ML estimates for known or invented materials (not calculations):

Calculations on the (11-2) surface of CaCd4Te5 [Cm] (from the bulk band edges) with ML-r²SCAN+rVV10 yield an ionization energy of 5.6 eV. With ML-HSE06, we obtain for the (120) surface of Zn2HfSnW2O12 [P21212] (from the bulk band edges) an ionization energy of 8.8 eV.